Values estimated by a neural network for materials that may not exist

At the ML-r2SCAN+rVV10 level, orthorhombic Sr2ZnBi2 (Pbcm, orthorhombic) shows a formation energy of -0.85 eV/atom.

At the ML-r2SCAN+rVV10 level, BiInO3 (Pnma) shows a bulk modulus of 158 GPa.

At the ML-r2SCAN+rVV10 with HSE06 band edges level, Fm-3m CeO2(111) on R-3c AlF3(01-12) shows a valence offset (film less substrate) of 4.40 eV.

According to ML-r2SCAN with hybrid band edges, Si with an a-CaZrO3 overlayer (remark: a learned potential made the glass; this method failed a lab check) has an electron barrier of 1.52 eV.

At the ML-r2SCAN level, a dilute La solute in V (I41/amd) shows a heat of solution from its element of 3.56 eV.

At the ML-r2SCAN+U level, the manganese–silicon anti-site defect pair in orthorhombic CuMnSiO4 (F222, orthorhombic) (charge: 0) shows an energy to exchange two nearby atoms of 2.33 eV.

According to ML-r2SCAN, a dilute Y solute in Rh (Fm-3m) has a heat of solution from its element of -1.12 eV.

At the ML-HSE06 level, monoclinic La3AlSe6 (P2/m, monoclinic) shows an estimated band gap of 2.07 eV.

At the ML-r2SCAN+rVV10 level, C18H18N8Pd (P-1) shows a hole mass of 8.7 m_e.

At the ML-r2SCAN level, RbSnP (P63mc) shows an estimated band gap of 1.04 eV.

At the ML-r2SCAN level, tetragonal Rb3ZnH5 (I4/mcm, tetragonal) shows an electron effective mass of 0.89 m_e.

According to ML-r2SCAN+rVV10, the Ti3C2Cl2–monolayer HfS2 interface has a unrelaxed work of separation of 0.24 J/m².

According to ML-r2SCAN+U, the (110) surface of tetragonal MnF2 (P42/mnm, tetragonal) has an ionization potential of 6.30 eV.

At the ML-r2SCAN level, rhombohedral BaMgSnPbO6 (R-3, rhombohedral) shows an estimated band gap of 2.39 eV.

According to ML-r2SCAN, a film of crystalline NbScN2 on a-SiO2 (remark: a learned potential made the glass; this method failed a lab check) has an effective work function of 3.37 eV.

At the ML-HSE06 level, the (110) surface of cubic CaTe (Fm-3m, cubic) (from the bulk band edges) shows an ionization potential of 5.02 eV.

At the ML-r2SCAN level, a film of largely disordered Ni3Zr on a-HfO2, with 4.5 interfacial O atoms per nm² (remark: a learned potential made the glass; this method failed a lab check) shows an effective work function of 4.12 eV.

At the ML-r2SCAN level, monoclinic Li5OsO5 (C2/m, monoclinic) shows a hole mass of 4.9 m_e.

According to ML-r2SCAN+rVV10, amorphous Si67Ni17Zr16 oxynitride with 32% N (remark: a learned potential made the glass) has a density of 3.39 g/cm³.

According to ML-r2SCAN and r2SCAN+rVV10, rhombohedral LiReI3 (R3m, rhombohedral) has a static dielectric constant of 8.3.

According to ML-HSE06, the (001) surface of MnGa2S4 (P-42m) (from the bulk band edges) has an ionization potential of 7.00 eV.

At the ML-HSE06 level, Si_O in rhombohedral BaCaSiO4 (R-3m, rhombohedral) (remark: further charges may be stable) shows a transition level above valence band (0/-1) of 3.88 eV.

At the ML-r2SCAN, quasi-harmonic to first order level, trigonal CaTa26C27 (P-3m1, trigonal) shows a mean linear thermal expansion at 300 K by r2SCAN of 6.3 10⁻⁶/K.

At the ML-r2SCAN+rVV10 level, the (10-2) surface of MoSbO5 (P1) shows a surface energy of 0.73 J/m2.

According to ML-HSE06, O vacancy in Sr4Cu2O7 (P21/c) (remark: further charges may be stable) has a transition level above valence band (+1/0) of 1.24 eV.

According to ML-r2SCAN, rhombohedral Bi6RuO12 (R-3, rhombohedral) (remark: without LO-TO splitting) has a highest zone-center phonon of 644 cm-1.

At the ML-r2SCAN+rVV10 with HSE06 band edges level, the delafossite PtCoO2(0001)/α-GaGeTe(0001) interface (remark: this method failed a lab check) shows an electron barrier of 0.44 eV.

At the ML-HSE06 level, the (110) surface of Li5Mn7O16 (Pnnm) (from the bulk band edges) shows an ionization potential of 6.89 eV.

According to ML-r2SCAN with HSE06 band edges, Li_Be in tetragonal Be2GeSiP4 (I-4, tetragonal) (remark: further charges may be stable) has a transition level above valence band (0/-1) of 0.05 eV.

At the ML-r2SCAN level, tetragonal BaCuAl3 (I4mm, tetragonal) shows an estimated band gap of 0.00 eV.

At the ML-r2SCAN+rVV10 level, tetragonal Hf3SiGe2Te12 (P4, tetragonal) shows an electron effective mass of 0.51 m_e.

According to ML-r2SCAN, the (001) surface of monoclinic Ni4O3 (P2/m, monoclinic) has an adsorption energy of C by r2SCAN of 3.45 eV.